Rough figures, taken from calculations and perturbed at random.

For Ir-doped Au at 700 K, the free energy of segregation to grain boundaries expected from approximate DFT-r2SCAN is 0.1 eV.
Next is the antimony dopant at void site 2, surrounded by 3 Ti and 6 Si atoms, in an amorphous Ti₀.₅₀Si₀.₅₀ contact layer on silicon (wide sample 7), where approximate HSE06+SOC puts the shift of the electron barrier at 0.0 eV.
Evaluating the lowest energy found relative to the nearest pair (charge +3, 4.31 Å apart) for Nb on Zr's site next to a vacancy of O in monoclinic ZrO2 (P21/c) with approximate DFT-r2SCAN gives -0.11 eV.
Turning to the SnSb₂Te₄/SnSe₂ vdW heterojunction (remark: unreliable, as it has next to no gap), the approximate r²SCAN+rVV10 with HSE06 band edges electron barrier from the lower sheet into the upper amounts to about 0.84 eV.
The approximate DFT-HSE06 number for the metastable transition level below conduction band (+2/+1) of the C–Sn complex (C(Ga)–Sn(Ga)) in α-gallium nitride is 0.60 eV.
The approximate r²SCAN with HSE06 band edges data give the hole barrier for the ScSb/β-Ga₂O₃(100) contact (remark: this method failed its lab check) as 4.6 eV.
When Si migration by the interstitial mechanism in Y2O3 (Ia-3, bixbyite, charge +4) is treated with approximate DFT-r2SCAN, the migration barrier (in all three dimensions) is about 2.38 eV.
With the approximate DFT-HSE06 functional, the migration barrier (in all three dimensions) for N diffusing interstitially in corundum alumina (3+ charge state) (remark: r2SCAN's barrier changed by +0.36 eV from the smaller supercell to the larger, so it may not be converged in the cell's size) works out to about 3.70 eV.
Based on approximate r²SCAN+rVV10 with HSE06 band edges, the electron barrier from the lower sheet into the upper for BiOCl on Mo0.5W0.5Te2 is estimated at about -0.84 eV.
In approximate DFT-HSE06, the binding energy (positive if they attract) (between neutral defects) associated with the N–S complex (N(As)–S(As)) in zinc-blende gallium arsenide (F-43m) is -0.1 eV.
Within approximate HSE06 (Ansatz, unrelaxed), the segregation energy from the bulk for the Sb-for-Ge substitution in the amorphous layer of the Ti₀.₅₀(Si,Ge)0.50/Si₀.₅Ge₀.₅ junction (wide sample 4, site 6, local environment: 5 Ti, 1 Ge, 1 Si) comes to -1.1 eV.
This section concerns SnS2 on CdPSe3, whose electron barrier from the lower sheet into the upper in approximate r²SCAN+rVV10 with HSE06 band edges is about -1.4 eV.
Q: What is the approximate DFT-HSE06 migration barrier (within the (0 0 1) plane) for Cr diffusing interstitially in bulk 2H-molybdenum disulfide (1+ charge state, unpaired electrons: 5)? A: about 0.74 eV.
In approximate DFT-r2SCAN, the binding energy (positive if they attract) (Al_Zr(0) + Ti_Hf(+1) → Al_Zr–Ti_Hf(+1)) associated with the Al–Ti complex (Al(Zr)–Ti(Hf)) in monoclinic HfZrO₄ (HZO) (Pc, long-range-ordered alloy) (remark: the host may rearrange around Al_Zr–Ti_Hf(+1)) is 0.3 eV.
